Compound & Space group & Case & Functional & Remark & Result \\
\hline
Ba2AmTaO6 & R-3 & - & ML-r2SCAN shifted to the HSE06 gap & - & refractive index at 589 nm (across c) 2.09 \\
monoclinic Er2 O7 Ti2 & C2/c, monoclinic & - & ML-HSE06 & 4f levels left out & predicted least direct gap 5.56 eV \\
rhombohedral Bi1 Se3 Tl1 & R3m, rhombohedral & - & ML-r2SCAN shifted to the HSE06 gap+SOC & - & birefringence at 589 nm 0.30 \\
Mg2FePO6 & R3 & at 300 K & ML-r2SCAN+U & - & frequency below which heat is carried (50%) 98 cm-1 \\
triclinic C18H10Cl2Mo2O2 & P-1, triclinic & - & ML-r2SCAN+rVV10 & - & bulk over shear modulus 2.02 \\
tetragonal Eu1 F8 K3 & I4/mmm, tetragonal & - & ML-r2SCAN & - & electron mass (in the ab plane) 15.8 m_e \\
LiBBr3 & P21/m & - & ML-r2SCAN+rVV10 & - & vibrational free energy (200 K) 12.1 meV/atom \\
rhombohedral Co3 Pb2 Se2 & R-3m, rhombohedral & - & ML-r2SCAN & - & wavelength (dip in reflectance) 525 nm \\
orthorhombic Mg2 O8 V2 Zn1 & Cmce, orthorhombic & evaluated at temperature T = 300 K & ML-r2SCAN+U & - & tunnelling percent of conductivity 11.8 \\
monoclinic Cl2 Cs2 O6 V2 Zn1 & Cm, monoclinic & - & ML-HSE06 & - & reflectance below the gap 0.069 \\
orthorhombic B2 Ba3 O6 & Pnnm, orthorhombic & - & ML-r2SCAN+SOC & - & valence spin splitting 0.00 meV \\
HfGe2O6 & C2/c & at 300 K & ML-r2SCAN & - & four phonon percent of heat carrying phonons scattering 20.4 \\